Estimated by a model fitted to DFT

Ag on Ga's site next to Cu on Ga's site in zinc-blende GaAs [F-43m] was studied in surrogate hybrid DFT (HSE06) (remark: shallow levels aren't counted), where its transition level above valence band (-2/-3) equals 0.87 eV. The arsenic–vacancy complex (As_O–V_O) in m-HfO2 was studied in surrogate hybrid DFT (HSE06) (remark: shallow levels aren't counted), where its transition level above valence band (0/-1) equals 4.5 eV. Within surrogate hybrid DFT (HSE06), the chlorine–manganese complex (Cl_S–Mn_W) in tungstenite (WS2) [P6_3/mmc] (remark: shallow levels aren't counted) is found to have a transition level above valence band (+1/0) of 0.29 eV. P on Sn's site next to Re on Sn's site in alpha-SnO [P4/nmm] was studied in ML-estimated hybrid DFT (HSE06) (remark: shallow levels aren't counted), where its transition level above valence band (+2/0) equals 0.49 eV. Within surrogate hybrid DFT (HSE06), the silicon–nickel complex (Si_Sc–Ni_i) in cubic Sc2O3 [Ia-3] (remark: shallow levels aren't counted) is found to have a transition level above valence band (+3/+2) of 2.1 eV. Within ML-predicted hybrid DFT (HSE06), the indium–phosphorus complex (In_Ti–P_O) in anatase (TiO2) (remark: shallow levels aren't counted) is found to have a transition level above valence band (+4/+2) of 2.74 eV. Within surrogate hybrid DFT (HSE06), Ga on O's site next to interstitial H in alpha-quartz GeO2 [P3121] (remark: shallow levels aren't counted) is found to have a transition level above valence band (+2/+1) of 2.48 eV. Within ML-hybrid DFT (HSE06), Nb on Si's site next to P on Si's site in α-quartz SiO2 [P3221] (remark: shallow levels aren't counted) is found to have a transition level above valence band (+2/+1) of 3.37 eV.